# Estimates from a network trained on simulations for materials that may not exist (not simulated directly)

ML-DFT (r2SCAN) predicts that the (110) surface of Pt₃₁Sn (space group #225) has an E_surf of 1.88 J/m².

ML-r²SCAN with HSE06's shift gives amorphous yttrium aluminum germanium lanthanum oxide (Y₀.₆Al₀.₁₇Ge₀.₁₆La₀.₀₇O₁.₅₈) (remark: a learned potential made the glass; this method failed a lab check) an estimated Tauc optical gap of 5.30 eV.

ML-r²SCAN+rVV10 with HSE06 band edges gives CuAu(101) on Ti-ended CaTiO3(010) (orthorhombic perovskite structure) a Schottky barrier Φn of 0.59 eV.

ML-hybrid DFT (HSE06) gives Cu2HfF8 (space group C2/m) an estimated band gap Eg of 4.97 eV.

ML-r²SCAN+rVV10 predicts that In₄Se₃Ti (space group #221) has a K0 of 49.2 GPa.

ML-DFT (r2SCAN) predicts that neutral V(Ge) in Ag₂Ge₄La₃Pt₂ (space group #71) (Ge-rich) has a ΔEf of 1.98 eV.

ML-r²SCAN+rVV10 gives the PdTe₂–1L PdS₂ interface a Wad (unrelaxed) of 0.30 J/m².

ML-DFT (r2SCAN) gives Co-P-Mn amorphous alloy (29 at.% P and 12 at.% Mn, balance Co) (remark: a learned potential made the glass) an energy of formation ΔEf of -0.25 eV per atom.